However they are worded, all statements below give machine-learned estimates of the named method's results, not calculations or measurements. Some random noise has been added.

The relaxed work of separation (impurity left on the energetically preferred surface) for an interface holding 6.9 Mn atoms per square nanometre between Cu(111) and zircon-type HfSiO4(101) (remark: this method failed a lab check: a work of adhesion's change between two substrates), according to ML-r2SCAN+rVV10, is about 2.0 J/m2.
With exchange and correlation described by ML-r2SCAN+rVV10, the film-substrate work of separation (including relaxation, with the impurity remaining on the surface where it is more stable) for the Li(110)/ZnO(10-10) (wurtzite structure) boundary decorated with a sheet density of 1.3e15 Mn atoms per cm² (remark: this method failed a lab check: a work of adhesion's change between two substrates) is 1.34 J/m2.
With exchange and correlation described by ML-r2SCAN+rVV10, the relaxed work of separation for Pd(111) in contact with ZnO(10-10) (wurtzite structure) across an interface containing 13.9 atoms/nm² of Mn (remark: this method failed a lab check: a work of adhesion's change between two substrates) is about 2.8 J/m².
For the work of separation (relaxed, with the impurity staying on whichever surface gives the lower energy) of an interface holding N at 0.20 monolayer coverage between Rh(001) and spinel-type ZnGa2O4(001) (remark: this method failed a lab check: a work of adhesion's change between two substrates), ML-r2SCAN+rVV10 yields 1.28 J/m2.
The ML-r2SCAN result for the work of separation of the Pb(111)/rhombohedral trifluoride-type AlF3(01-12) stack with H at 3.1 atoms per nm² between the layers (remark: not checked against measurements) is about 0.10 J/m².
Applied to scheelite-type LiYF4(101) covered first with H impurities at 3.3e14 cm⁻² and then with Nb(110) (remark: not checked against measurements), ML-r2SCAN gives the relaxed work of adhesion as 0.32 J/m2.
Density functional theory with ML-r2SCAN puts the relaxed work of separation (cost per unit area of detaching the film, with the impurity on the more favourable face) for Au(111) in contact with Ti-ended PbTiO3(100) (tetragonal perovskite structure) across an interface containing 1.5e14 atoms/cm² of S (remark: not checked against measurements) at 0.02 J/m2.
ML-r2SCAN relaxed separation work (lower of the values for leaving the impurity on the film or on the substrate) for a layer of Mg(0001) on a substrate of Ti-ended 211 MAX-type Ti2GaC(0001) with Mg impurities at 7.0e14 cm⁻² sandwiched between them (remark: not checked against measurements): about 1.7 J/m².
In the case of Pd(001) on Y2O3(110) (bixbyite structure) with 2.5e14 O atoms per square centimetre where the two meet (remark: this method failed a lab check: a work of adhesion's change between two substrates), the separation energy per unit area (after relaxation, impurity kept on the side that minimizes the energy) from ML-r2SCAN+rVV10 is about 1.62 J/m2.
ML-r2SCAN+rVV10 relaxed film-substrate work of separation for the In(101)/fluorite-type BaF2(111) boundary decorated with 0.57 ML of Al (remark: this method failed a lab check: a work of adhesion's change between two substrates): 0.5 J/m2.
